Predictions of a model fitted to DFT for possibly hypothetical materials (not first-principles results):

Formula  Symmetry  Theory  Estimated E<sub>gap</sub> [eV]
monoclinic K<sub>2</sub>ZrO<sub>3</sub>  #12  ML-HSE  5.7
triclinic KHg<sub>2</sub>BeBr<sub>8</sub>  #2  ML-HSE  1.4
orthorhombic Y<sub>3</sub>SO<sub>7</sub>  #20  ML-HSE  1.1
orthorhombic Al<sub>3</sub>Ag<sub>3</sub>Sn<sub>3</sub>B<sub>6</sub>Se<sub>14</sub>  #33  ML-HSE  2.0
MnCrV4O12  C2  ML-HSE  2.3
CdInSCl  R3m  ML-HSE  2.0
tetragonal Lu<sub>2</sub>OF<sub>4</sub>  #84  ML-HSE  7.5
Cu3ZnSn  P213  ML-HSE  0.0